Within ML-r2SCAN+rVV10, ordered AuInSe0.5Te1.5 [C2] is found to have a conduction-band effective mass of 0.190 m₀.
LaHg(SeO4)2 [C2/m] was studied in ML-r2SCAN meta-GGA, where its conduction-band effective mass equals 1.21 m₀.
Within ML-r2SCAN+rVV10, Na3TlF6 [R3] is found to have a conduction-band effective mass of 0.81 m₀.
Within ML-r2SCAN+rVV10, without spin-orbit coupling, over all directions, YAuS2 [Pnma] is found to have a conduction-band effective mass of 0.73 m₀.
ordered LiAl0.5Ga0.5PO4F [P-1] was studied in ML-r2SCAN+U, where its conduction-band effective mass equals 0.56 m₀.
Within ML-r2SCAN+U, CoTi(PO4)2 [P1] is found to have a conduction-band effective mass of 28 m₀.
K2MgI2Cl2 [Pmm2] was studied in ML-r2SCAN+rVV10, where its conduction-band effective mass equals 0.39 m₀.
YBi(AsO4)2 [I-4m2] was studied in ML-r2SCAN meta-GGA, where its conduction-band effective mass equals 0.71 m₀.
LaGaTeO6 [P-31c] was studied in ML-r2SCAN meta-GGA, where its conduction-band effective mass equals 0.57 m₀.
Ag2SrBr4 [C2/m] was studied in ML-r2SCAN+rVV10, where its conduction-band effective mass equals 0.36 m₀.
Within ML-r2SCAN meta-GGA, CsSr2P3O10 [Pbcn] is found to have a conduction-band effective mass of 0.49 m₀.
Within ML-r2SCAN+rVV10, K8Po7Pt3 [I41/a] is found to have a conduction-band effective mass of 0.51 m₀.
Within ML-r2SCAN+U, BaSr2Sn3F18 [Fdd2] is found to have a conduction-band effective mass of 0.72 m₀.
Within ML-r2SCAN+U+rVV10, C2H10CrBr2O4 [P212121] is found to have a conduction-band effective mass of 24.5 m₀.
C23H27BrO4 [P1] was studied in ML-r2SCAN+rVV10, where its conduction-band effective mass equals 10.0 m₀.
Within ML-r2SCAN meta-GGA, Tl2Ge4O7 [P-1] is found to have a conduction-band effective mass of 0.89 m₀.
Within ML-r2SCAN meta-GGA, Lu2ZnS4 [Fd-3m] is found to have a conduction-band effective mass of 0.254 m₀.
Within ML-r2SCAN+U+rVV10, C2H7Cl2MnNO2 [C2/c] is found to have a conduction-band effective mass of 7.5 m₀.
Within ML-r2SCAN+rVV10, LiMg2InTe4 [Pmn21] is found to have a conduction-band effective mass of 0.36 m₀.
Within ML-r2SCAN meta-GGA, TaPuO6 [I4/m] is found to have a conduction-band effective mass of 2.66 m₀.
Si18H13BF2N2O3 [P-1] was studied in ML-r2SCAN+rVV10, where its conduction-band effective mass equals 1.91 m₀.
C7K6O3Te [P21/c] was studied in ML-r2SCAN+rVV10, where its conduction-band effective mass equals 2.08 m₀.
MnGe3O8 [Immm] was studied in ML-r2SCAN meta-GGA, where its conduction-band effective mass equals 1.56 m₀.
Within ML-r2SCAN+rVV10, BiCu5S4 [Pmmn] is found to have a conduction-band effective mass of 0.44 m₀.